Properties predicted by machine learning for real and hypothetical materials (not first-principles results).

We ran ML-r2SCAN shifted to the HSE06 gap on PtSn2O6 in Pnnm and found that its optical birefringence at 589 nm is 0.169.
We ran ML-r2SCAN on Y2Co3FeP4 in P-4m2 and found that its 700–1350 nm absorption cross section per volume of a sphere in water in the small-particle limit is 6.51 μm²/μm³.
When Hf4N5 in I4/m is calculated with ML-LDA, the net magnetic moment μ is 0.000 μ_B/atom.
When SrAsCo3B3F in P4/nmm is calculated with ML-r2SCAN, the energy of cohesion is 5.05 eV per atom.
When ordered K0.75Rb0.25MnO4 in Cc is calculated with ML-r2SCAN, the band gap pressure coefficient is -21 meV/GPa.
When Ca4Al2Ge2O11 in C2 (at 300 K) is calculated with ML-r2SCAN, the lattice component of thermal diffusivity is 1.04 mm²/s.
We ran ML-r2SCAN+U on MoUO5 in Pcca and found that its estimated E_g^dir is 1.22 eV.
We ran ML-r2SCAN on C8H15FN6O4Si in P-1 and found that its E_g (r2SCAN, no SOC) is 3.36 eV.
We ran ML-r2SCAN on Rh3Cu2GaAl in P4mm and found that its C44 is 116.1 GPa.
When In4PdNi in I4/mcm is calculated with ML-r2SCAN, the imaginary part of the interband dielectric function at 2 eV is 16.0.
We ran ML-r2SCAN+U on Li2MnP2O7 in P-1 and found that its electron DOS effective mass is 0.55 m0.
When AlMn2Sb3S8 in R-3m is calculated with ML-r2SCAN, the highest longitudinal-optic mode frequency at the Brillouin zone centre is 373 cm-1.